| crystal | functional | remark | estimated optical gap E<sub>opt</sub> from Tauc extrapolation [eV] |
|---|---|---|---|
| glassy 24.6In<sub>2</sub>O<sub>3</sub>-46.2HfO<sub>2</sub>-20.8Al<sub>2</sub>O<sub>3</sub>-8.5B<sub>2</sub>O<sub>3</sub> (mol%) | ML-r2SCAN with HSE06's shift | a learned potential made the glass; this method failed a lab check | 4.04 |
| glassy 82.9La<sub>2</sub>O<sub>3</sub>-7.6Al<sub>2</sub>O<sub>3</sub>-9.5SiO<sub>2</sub> (mol%) | ML-r2SCAN with HSE06's shift | a learned potential made the glass; this method failed a lab check | 5.07 |
| glassy Ge<sub>7</sub>Te<sub>83</sub>Se<sub>10</sub> | ML-r2SCAN with HSE06's shift | a learned potential made the glass; this method failed a lab check | 0.56 |
| glassy As<sub>30</sub>Sb<sub>25</sub>In<sub>17</sub>Se<sub>28</sub> | ML-r2SCAN with HSE06's shift | a learned potential made the glass; this method failed a lab check | 0.45 |
| glassy 38.2Al<sub>2</sub>O<sub>3</sub>-37.4SiO<sub>2</sub>-13La<sub>2</sub>O<sub>3</sub>-11.4B<sub>2</sub>O<sub>3</sub> (mol%) | ML-r2SCAN with HSE06's shift | a learned potential made the glass; this method failed a lab check | 6.54 |
| glassy 60HfO<sub>2</sub>-17.6Al<sub>2</sub>O<sub>3</sub>-22.4SrO (mol%) | ML-r2SCAN with HSE06's shift | a learned potential made the glass; this method failed a lab check | 5.66 |
| glassy 64ZnO-36HfO<sub>2</sub> (mol%) | ML-r2SCAN with HSE06's shift | a learned potential made the glass; this method failed a lab check | 3.69 |
| glassy 56.2B<sub>2</sub>O<sub>3</sub>-43.8SrO (mol%) | ML-r2SCAN with HSE06's shift | a learned potential made the glass; this method failed a lab check | 6.71 |